formula; symmetry; case; method; E_ads of OH (RPBE) [eV]
Au5GeSb; P4/mmm, #123; (1 1 2) face; ML-RPBE; 0.45